At the ML-r²SCAN level, BiMg2Se3F [P-6m2, #187] shows a splitting between the lowest and second-lowest conduction bands of 0.7 eV.

According to ML-r²SCAN+rVV10, Ba6TeSe2S3 [C2/m] has a splitting between the lowest and second-lowest conduction bands of 0.4 eV.

According to ML-r²SCAN+rVV10, Sb(CH3)(N3)2 [P21, #4] has a splitting between the lowest and second-lowest conduction bands of 0.0 eV.

According to ML-r²SCAN+rVV10, C4H2NaN5O6 [P21/c, #14] has a splitting between the lowest and second-lowest conduction bands of 0.0 eV.

According to ML-r²SCAN+rVV10, Cs2Ag2CaBr6 [C2/m, #12] has a splitting between the lowest and second-lowest conduction bands of 1.4 eV.

According to ML-r²SCAN+rVV10, Ge17H19BrN2Se [Pc] has a splitting between the lowest and second-lowest conduction bands of 0.0 eV.

At the ML-r²SCAN level, Ho2Sn2HgGe2O12 [Cc, #9] shows a splitting between the lowest and second-lowest conduction bands of 1.8 eV.

At the ML-r²SCAN level, Na2LiAc2NbPdS8 [R-3, #148] shows a splitting between the lowest and second-lowest conduction bands of 0.1 eV.

According to ML-r²SCAN, Ag2Tl2PtO6 [C2/m, #12] has a splitting between the lowest and second-lowest conduction bands of 2.0 eV.

According to ML-r²SCAN+rVV10, Mg2Al2Se5 [P-3m1, #164] has a splitting between the lowest and second-lowest conduction bands of 0.3 eV.

At the ML-r²SCAN level, Ba2Li9CaTc3C9 [R-3, #148] shows a splitting between the lowest and second-lowest conduction bands of 0.1 eV.

At the ML-r²SCAN level, Fr2V8O21 [P3] shows a splitting between the lowest and second-lowest conduction bands of 0.1 eV.

According to ML-r²SCAN+rVV10, Sr3MnGePb6S12 [P1] has a splitting between the lowest and second-lowest conduction bands of 0.3 eV.

At the ML-r²SCAN+rVV10 level, Rb2Ac2Ti3O10 [I4/mmm, #139] shows a splitting between the lowest and second-lowest conduction bands of 0.2 eV.

According to ML-r²SCAN, NaLiNpS3 [P21/m, #11] has a splitting between the lowest and second-lowest conduction bands of 0.0 eV.

At the ML-r²SCAN level, SrCaVN3 [R3, #146] shows a splitting between the lowest and second-lowest conduction bands of 0.3 eV.